{"compound": "ML BiOBr in contact with graphite", "method": "ML-r²SCAN+rVV10", "unrelaxed work of separation [J/m²]": 0.3}
{"compound": "Ba(OH)Cl", "space_group": "P63mc", "method": "ML-DFT-r2SCAN", "electronic permittivity": 2.7}
{"compound": "ML phosphorene in contact with ZrSiSe", "method": "ML-r²SCAN+rVV10", "unrelaxed work of separation [J/m²]": 0.3}
{"compound": "amorphous Ag0.28Zn0.08Se0.23S0.41", "method": "ML-r²SCAN+rVV10", "remark": "a learned potential made the glass", "density [g/cm³]": 5.1}
{"compound": "ScCuIn2", "space_group": "I4/mmm", "system": "neutral In vacancy, In-rich", "method": "ML-DFT-r2SCAN", "formation energy [eV]": 1.1}
{"compound": "trifluorosulfonium tetrafluoroborate", "space_group": "C2/m, No. 12", "method": "ML-r²SCAN+rVV10", "mean electron effective mass [m_e]": 6}
{"compound": "Ag2IBF", "space_group": "C2/m, No. 12", "method": "ML-DFT-HSE06", "predicted band gap [eV]": 0.6}
{"compound": "Bi4HgS7", "space_group": "Cm, No. 8", "method": "ML-r²SCAN and r²SCAN+rVV10", "electronic permittivity": 11}